Surrogate-model predictions

- Nb<sub>3</sub>Pt(111) with a palladium silicide (10-10) overlayer: ML-predicted r2SCAN+rVV10 work of separation 4.33 J/m²
- CaGa<sub>4</sub>O<sub>7</sub>(110) with a MgMoN<sub>2</sub>(0001) overlayer: ML-predicted r2SCAN+rVV10 work of separation 2.25 J/m²
- Nb<sub>3</sub>Te(110) with a TiRu(110) overlayer: ML-predicted r2SCAN+rVV10 work of separation 4.82 J/m²
- yttrium oxyfluoride (01-12) with a cadmium fluoride (111) overlayer: ML-predicted r2SCAN+rVV10 work of separation 1.63 J/m²
- P4/mmm TiAl(110) on Pnma SrNbO3(010): ML-predicted r2SCAN+rVV10 work of separation 2.77 J/m²
- aluminum diboride (0001) with a titanium ditelluride (0001) overlayer: ML-predicted r2SCAN+rVV10 work of separation 0.59 J/m²
- P4/mmm FeNi(001) on Im-3m Cs(100): ML-predicted r2SCAN+rVV10 work of separation 0.81 J/m²
- hexagonal carbon(0001) with a titanium aluminide (001) overlayer: ML-predicted r2SCAN+rVV10 work of separation 2.15 J/m²
- Co<sub>2</sub>Al<sub>9</sub>(001) with a Ti<sub>3</sub>B<sub>4</sub>(001) overlayer: ML-predicted r2SCAN+rVV10 work of separation 3.74 J/m²
- Cu<sub>2</sub>HgGeS<sub>4</sub>(001) with a La<sub>3</sub>TaO<sub>7</sub>(100) overlayer: ML-predicted r2SCAN+rVV10 work of separation 1 J/m²
- ruthenium dioxide (100) with a HoHg(111) overlayer: ML-predicted r2SCAN+rVV10 work of separation 4.95 J/m²
- P63/mmc Zr(0001) on P63/mmc TaS2(0001): ML-predicted r2SCAN+rVV10 work of separation 4.2 J/m²
- aluminum arsenide (110) with a beryllium(10-11) overlayer: ML-predicted r2SCAN+rVV10 (remark: this method failed a lab check: work of separation) work of separation 1.44 J/m²
- Fm-3m TbTe(100) on Pm-3m YZn(111): ML-predicted r2SCAN+rVV10 work of separation 1.44 J/m²
- nickel monoboride (010) with a body-centered cubic tungsten(100) overlayer: ML-predicted r2SCAN+rVV10 work of separation 4.21 J/m²
- sodium pentasulfide (011) with an antimony trisulfide (101) overlayer: ML-predicted r2SCAN+rVV10 work of separation 0.3 J/m²